{"compound": "Bi2(SeO3)3 (bismuth selenite)", "space_group": "P2_1/c", "system": "N_O, at the allowed chemical potentials that minimize its formation energy", "method": "ML-r²SCAN with HSE06 band edges", "remark": "further charges may be stable", "defect formation energy with EF halfway between the VBM and CBM [eV]": 3.14}
{"compound": "Y2WO6 (yttrium oxytungstate)", "space_group": "P2_12_12_1", "system": "C_O, at the allowed chemical potentials that minimize its formation energy", "method": "ML-r²SCAN with HSE06 band edges", "remark": "further charges may be stable", "defect formation energy with EF halfway between the VBM and CBM [eV]": 2.73}